Estimates from a network trained on simulations for possibly hypothetical materials.

Q: What does ML-r²SCAN+rVV10 give for AlBaIn$_2$Se$_8$Y (space group #11)?
A: The estimated bandgap is 1.14 eV.

Task: estimate the ML-r2SCAN result for CPtY$_3$ (space group #63).
Answer: estimated bandgap 0.00 eV

Task: estimate the ML-r2SCAN result for HgRu$_2$Ti$_8$ (space group #44).
Answer: estimated bandgap 0.00 eV

Task: estimate the ML-OFR2 result for alpha-BiLi.
Answer: estimated bandgap 0.00 eV